Surrogate-model predictions (not simulated directly).

The (121) facet of GaTaRe [Imma] was studied in ML-RPBE, where its adsorption energy of O by RPBE equals -1.71 eV.

The (001) facet of WRu2Co [Cmcm] was studied in ML-RPBE, where its adsorption energy of N by RPBE equals -1.11 eV.

Within ML-RPBE, the (001) facet of Ni2Co5Pt13 [Cm] is found to have an adsorption energy of N by RPBE of 1.01 eV.

Within ML-RPBE, the (001) surface of YVO4 [I41/a] is found to have an adsorption energy of S by RPBE of 1.28 eV.

Within ML-RPBE, the (211) facet of Co3GaB [Pm-3m] is found to have an adsorption energy of S by RPBE of -1.86 eV.

The (210) facet of Fe3Ru [Pm-3n] was studied in an ML model of the study of adsorption in HSE06 (starting from r²SCAN's structures), where its adsorption energy of F by HSE06 equals -1.08 eV.

Within an ML model of the study of adsorption in HSE06 (starting from r²SCAN's structures), the (0001) facet of Ga4Ti3N4 [P-3m1] is found to have an adsorption energy of Cl by HSE06 of -0.94 eV.

The (001) facet of Pd3C2 [P-1] was studied in ML-RPBE, where its adsorption energy of N by RPBE equals 0.99 eV.

Within an ML model of the study of adsorption in HSE06 (starting from r²SCAN's structures), the (100) facet of WTa5C4 [C2/m] is found to have an adsorption energy of N by HSE06 of -3.23 eV.

The (0001) facet of BaSi2Ag2Cl [P-3m1] was studied in ML-RPBE, where its adsorption energy of COOH by RPBE equals -0.31 eV.

Within ML-RPBE, the (221) facet of MoRh2Ir3 [C2/m] is found to have an adsorption energy of O by RPBE of -0.10 eV.

Within ML-r2SCAN, the (11-20) facet of La4Co3 [R-3m] is found to have an adsorption energy of H by r2SCAN of -0.88 eV.

Within an ML model of the study of adsorption in HSE06 (starting from r²SCAN's structures), the (10-10) facet of Co2AgN [P63/mmc] is found to have an adsorption energy of O by HSE06 of 0.86 eV.

The (21-30) surface of Sc7B8O3 [P-6m2] was studied in ML-r2SCAN, where its adsorption energy of H2O by r2SCAN equals -1.31 eV.

Within ML-RPBE, the (012) facet of Y2TiO5(O2) [P-1] is found to have an adsorption energy of O by RPBE of 2.40 eV.

The (001) facet of Ti3PdC [I4/mcm] was studied in ML-r2SCAN, where its adsorption energy of CH3 by r2SCAN equals -0.37 eV.

Within ML-r2SCAN, the (010) facet of YIn2Sn2 [Cmcm] is found to have an adsorption energy of F by r2SCAN of -1.34 eV.

Within ML-RPBE, the (111) facet of Sr2Rh4IrSb3 [P-4m2] is found to have an adsorption energy of CO by RPBE of -2.08 eV.

Within ML-RPBE, the (110) facet of Mn2Fe [Cm] is found to have an adsorption energy of O by RPBE of -1.14 eV.

Within an ML model of the study of adsorption in HSE06+D4 (starting from r²SCAN's structures), the (210) facet of Mg2PtCu [Fm-3m] is found to have an adsorption energy of OH by HSE06+D4 of -1.35 eV.

The (010) surface of Ac7Sn3O2 [Cmmm] was studied in ML-RPBE, where its adsorption energy of C by RPBE equals 3.04 eV.

Within an ML model of the study of adsorption in HSE06+D4 (starting from r²SCAN's structures), the (110) facet of Y2RhIn [Fm-3m] is found to have an adsorption energy of O by HSE06+D4 of -2.46 eV.

The (01-15) facet of SmThN2 [R-3m] was studied in ML-RPBE, where its adsorption energy of N by RPBE equals -0.68 eV.

Within an ML model of the study of adsorption in HSE06 (starting from r²SCAN's structures), the (103) facet of Pa3Fe7Co4 [Pmmm] is found to have an adsorption energy of N by HSE06 of -2.06 eV.